| crystal | space group | system | functional | result |
|---|---|---|---|---|
| PrIrGa5 | P4/mmm | - | ML-r2SCAN | interband ε2 (5 eV) 9.1 |
| monoclinic BaTi9MnMoO21 | Pc | - | ML-r²SCAN+U | electron density of states mass 7.4 m_e |
| orthorhombic Mg6Ni2Sn | Immm | - | ML-r2SCAN | interband ε2 (1 eV) 45.5 |
| Sr5B2Pt2S10O16 | R-3c | - | ML-r²SCAN, of the electrons alone, at long wavelengths | birefringence 0.098 |
| MgGa2Sn3 | Cmmm | - | ML-r2SCAN | formation energy with spin-orbit coupling 0.10 eV/atom |
| orthorhombic KSbSe2 | Pmmn | evaluated at temperature T = 300 K | ML-r²SCAN+rVV10 | lattice thermal conductivity (c) 0.85 W/(m K) |
| V3SCl7 | P3m1 | - | ML-r²SCAN+U+rVV10 shifted to the HSE06 gap | refractive index at 589 nm (across c) 2.33 |
| orthorhombic Sr2SnS4 | Ama2 | evaluated at temperature T = 300 K | ML-r²SCAN+rVV10 | four phonon percent of heat carrying phonons scattering 18.8 |
| ScICl2 | C2/m | - | ML-r²SCAN shifted to the HSE06 gap with spin–orbit coupling | onset of direct absorption at 1 per μm 3.60 eV |
| monoclinic RbKPbO3 | C2/c | - | ML-HSE06 | predicted band gap with spin-orbit coupling 2.71 eV |
| hexagonal RbNpO2(CO3) | P6_3/mmc | - | ML-r²SCAN shifted to the HSE06 gap | efficiency of an ideal solar cell 0.5 μm thick by direct absorption 0.0 % |
| rhombohedral Ti3Sb5Mo5W2 | R-3m | - | ML-r2SCAN | reflectance (450 nm) 54.2 % |